# Output of a DFT surrogate

Compound & Theory & Shortest distance across [Å] \\
\hline
trigonal CuScS2(11-20) with a tetragonal CrO2(100) overlayer & ML-r2SCAN+rVV10 & 1.9 \\
hexagonal Ti2AlC(0001) with a trigonal BaMg2Bi2(0001) overlayer & ML-r2SCAN+rVV10 & 2.8 \\
P-3m1 MgCl2(0001) on P63/mmc Sc2O2S(0001) & ML-r2SCAN+rVV10 & 3.2 \\
rhombohedral GaF3(11-20) with a tetragonal BaS3(001) overlayer & ML-r2SCAN+rVV10 & 2.4 \\
tetragonal CuInS2(101) with an antifluorite Li2O(111) overlayer, lattice match 2 & ML-r2SCAN+rVV10 & 2.0 \\
tetragonal PrOBr(001) with a fcc Ag(110) overlayer & ML-r2SCAN+rVV10 & 2.9 \\
TiO2(110) (P42/mnm) with an orthorhombic As2O5(100) overlayer & ML-r2SCAN+rVV10 & 1.8 \\
tetragonal Sr2ZnN2(110) with a trigonal CaI2(0001) overlayer & ML-r2SCAN+rVV10 & 3.5 \\
hexagonal Dy(10-10) with a cubic TiC(100) overlayer & ML-r2SCAN+rVV10 & 2.4 \\
tetragonal SnO2(100) with a half-Heusler LiZnN(110) overlayer, lattice match 3 & ML-r2SCAN+rVV10 & 1.8 \\
orthorhombic ScAlN2(110) [wurtzite (10-10)] with a monoclinic Nb2Se(100) overlayer & ML-r2SCAN+rVV10 & 2.1 \\
Fm-3m Co2MnSn(100) on Im-3m Nb(110), fit 2 & ML-r2SCAN+rVV10 & 2.4 \\